Neither calculated nor measured, every value below is a machine-learned model's estimate of what the named method would find. Some random noise has been added.

Note that the ML-predicted r²SCAN+rVV10 work of separation for TiAl(101) bonded to tetragonal zirconia-type HfO$_2$(101) with chlorine at 3.3 atoms per nm² in between (remark: this method failed a lab check: a work of adhesion's change between two substrates) is about 0.7 J/m2.
The ML-predicted r²SCAN result for the relaxed separation work of Au(001) on CoSi(110) with an amount of sulfur equivalent to 0.60 ML trapped beneath the film (remark: not checked against measurements) is about 0.14 J/m2.
Within the ML-predicted r²SCAN approximation, the interfacial work of separation (both surfaces relaxed, impurity retained by the one that binds it more strongly) for an interface holding 5.5 atoms/nm² of carbon between TiAl(101) and Hf-terminated SrHfO$_3$(010) (remark: not checked against measurements) takes the value 0.9 J/m2.
What does ML-predicted r²SCAN+rVV10 give for the relaxed work of separation of Mo$_2$N(100) coated with In(101), with boron at an areal density of 8.9 nm^-2 at the boundary (remark: this method has passed no lab check, and failed one on pairs that react)? 1.4 J/m2.
In ML-predicted r²SCAN, the relaxed separation work (lower of the values for leaving the impurity on the film or on the substrate) associated with the Sn(100)/Ta-terminated TaB$_2$(0001) boundary decorated with a sheet density of 1.3e15 carbon atoms per cm² (remark: not checked against measurements) is 0.9 J/m2.
The ML-predicted r²SCAN value of the work of separation for the Cr(110)/Y$_2$O$_3$(110) interface with hydrogen at 7.6 atoms per nm² (remark: not checked against measurements) is 0.8 J/m2.
The relaxed separation work obtained with ML-predicted r²SCAN for Pt(111) bonded to CaF$_2$(111) with 1.0e15 atoms/cm² of hydrogen in between (remark: not checked against measurements) is about 0.03 J/m2.
With exchange and correlation described by ML-predicted r²SCAN+rVV10, the relaxed separation work (lower of the values for leaving the impurity on the film or on the substrate) for Sn(100) on GaN(10$\bar{1}$0) with 1.0e15 atoms/cm² of oxygen between them (remark: this method failed its lab check) is about 1.7 J/m2.
Our ML-predicted r²SCAN estimate of the relaxed film-substrate work of separation for the NiAl(110)/Ni$_2$Si(210) stack with 1.0e15 nitrogen atoms per square centimetre between the layers (remark: not checked against measurements) is about 1.9 J/m2.
The short answer is that the ML-predicted r²SCAN+rVV10 work of separation (relaxed separated slabs minus the joined interface, per unit area, with the impurity on its preferred side) for the Cr(110)/Ti-terminated Ti$_5$Si$_3$(0001) interface after the addition of boron at an areal density of 4.9 nm^-2 (remark: this method has passed no lab check, and failed one on pairs that react) is about 3.3 J/m2.
